Calculated results with some random noise added

We ran approximate HSE06 on N on O's site next to a vacancy of O in polar orthorhombic HfO2 (remark: a level of N_O–v_O may be missing) and found that its pair binding energy for a Fermi level at mid-gap is 0.72 eV.